These calculated values have been blurred a little, so none is exact.

The approximate r2SCAN with HSE06 band edges prediction for the n-type SBH of YGa2 on InGaP2(001) (remark: this method failed its lab check) is about 1.08 eV.
Q: What is the approximate r2SCAN with HSE06 band edges n-type SBH for PdSi/BP(001) (remark: this method failed a lab check: a barrier's change between two contacts on one III–V crystal; this method failed a lab check: a barrier's change between two nitrides or other such compounds on Si or Ge)? A: about 0.9 eV.
What does approximate r2SCAN with HSE06 band edges give for the n-type SBH of LaC2/Ge(100) (remark: this method failed its lab check)? 0.38 eV.
According to approximate r2SCAN with HSE06 band edges, the n-type SBH for Mo/Ge(110) equals 0.8 eV.
Within the approximate r2SCAN+rVV10 with HSE06 band edges approximation, the n-type SBH for the β-YF3-structured YF3(001)/Al(111) interface takes the value 3.30 eV.
Approximate r2SCAN+rVV10 with HSE06 band edges n-type SBH for P63/mmc Co(0001) on F-43m GaSb(110) (remark: this method failed a lab check: a barrier's change between two metals on one substrate): 0.57 eV.
System: TaIr3/6H-SiC(000-1) (remark: this method failed its lab check); functional: approximate r2SCAN with HSE06 band edges; n-type SBH: about 0.6 eV.
For ScB12 on AlGaN2(000-1) (remark: this method failed its lab check), we find the approximate r2SCAN with HSE06 band edges n-type SBH to be 1.19 eV.
We report the approximate r2SCAN with hybrid band edges conduction-edge offset (Be0.5Ta0.5O1.5N0.17 minus GaN) for amorphous Be0.5Ta0.5O1.5N0.17 on GaN (remark: a learned potential made the glass; this method failed a lab check: barrier for electrons) as 1.4 eV.
The table lists the approximate r2SCAN with HSE06 band edges n-type SBH for La3Te4/InAlAs2(001) (remark: this method failed its lab check) as 0.49 eV.
Here the n-type SBH for RuAl(110)/LaYO3(100) (remark: this method failed a lab check: a barrier's change between two metals on one substrate) is given by approximate r2SCAN+rVV10 with HSE06 band edges as about 2.2 eV.
The approximate r2SCAN+rVV10 with HSE06 band edges data give the n-type SBH for single-layer HfS2 contacted by Co(10-10) (remark: this method failed a lab check: a barrier's change between two contacts, against spectra) as 0.3 eV.
System: hexagonal La(0001)/trigonal Si3N4(10-10) (remark: this method failed a lab check: a barrier's change between two metals on one substrate); functional: approximate r2SCAN+rVV10 with HSE06 band edges; n-type SBH: 3.42 eV.
Based on approximate r2SCAN with HSE06 band edges, the n-type SBH for Ni4B3/ZnSe(001) (remark: this method failed its lab check) is estimated at 1.25 eV.
The value we adopt for the approximate r2SCAN with HSE06 band edges n-type SBH of Sc5Si3/Si(100), with Sb segregated at the interface (remark: this method failed its lab check) is -0.1 eV.
Approximate r2SCAN with HSE06 band edges n-type SBH for Hf/ZnSe(001) (remark: this method failed a lab check: a barrier's change between two contacts on one III–V crystal; this method failed a lab check: a barrier's change between two nitrides or other such compounds on Si or Ge): 1.0 eV.
Approximate r2SCAN+rVV10 with HSE06 band edges puts the n-type SBH for single-layer SnSe2 contacted by RuAl(110) (remark: the sheet didn't stay whole; this method failed a lab check: a barrier's change between two contacts, against spectra) at -0.38 eV.
